Note: every value here is a machine-learned estimate of the named method's result; none was calculated or measured. Some random noise has been added.

Applied to Li(110) on ZrN(001) with Cr at a coverage of 1/4 ML trapped beneath the film (remark: not checked against measurements), estimated r2SCAN meta-GGA gives the work of separation after relaxation as 1.9 J m-2.
The table lists the estimated HSE06 hybrid DFT binding energy of the complex (> 0 is attractive) for neutral defects for a Mg substitutional adjacent to Al at an interstitial site in cubic diamond (C) as 7.88 eV.
Within the estimated r2SCAN meta-GGA approximation, the segregation energy for an interstitial W atom at the Lu/Si(110) interface (remark: an idealized interface) takes the value about -3.4 eV.
The table lists the estimated HSE06 hybrid DFT association energy for neutral defects (energy cost of separating the pair) for F incorporated on the S sublattice paired with an interstitial Fe atom in zinc-blende ZnS (F-43m, cubic) as about 1.6 eV.
Using estimated HSE06 hybrid DFT, we find that the association energy (neutral defects, positive = bound) for the complex formed by Ge-site Ru and Si-site Sn (Ru(Ge)–Sn(Si)) in zinc blende Si0.5Ge0.5 (alloy in an ordered configuration) is 0.3 eV.
For the Zn_i-Cl_i complex in zinc-blende ZnSe, estimated HSE06 hybrid DFT gives the binding energy (neutral pair from neutral constituents, energy released on pairing) as about 2.5 eV.
The pairing energy (neutral pair from neutral constituents, positive if bound) that estimated HSE06 hybrid DFT assigns to Si replacing O adjacent to Mn replacing Ce in ceria (ceric oxide) is about 4.3 eV.
In the case of the K(110)/LaB6(111) boundary decorated with 13.4 atoms of B per square nanometre (remark: this method has passed no lab check, and failed one on pairs that react), the relaxed separation work from estimated r²SCAN+rVV10 is 1.6 J m-2.
Within the estimated HSE06 hybrid DFT approximation, the binding energy (positive if they attract) (between neutral defects) for B at the Si position complexed with In at the Si position in zinc-blende SiGe (F-43m, #216, ordered mixed crystal) takes the value 0.54 eV.
Our estimated r2SCAN meta-GGA estimate of the dopant segregation energy (positive if the dopant prefers the semiconductor interior to every interface site) for a single B interstitial at the Si(110) face beneath a layer of Ni3Ge (Cu3Au type) (remark: an idealized interface) is -3.72 eV.
The bulk-to-interface segregation energy obtained with estimated r2SCAN meta-GGA for the YIn3/Si(100) heterointerface hosting Ge on the Si sublattice (remark: an idealized interface) is -0.2 eV.
For the Sc0.8Y0.2O1.5/Si(100) interface with a single H interstitial (remark: an idealized interface; a learned potential made the glass), estimated r2SCAN meta-GGA gives the interfacial segregation energy (energy at the preferred interface site, taking the semiconductor interior as zero) as -0.5 eV.
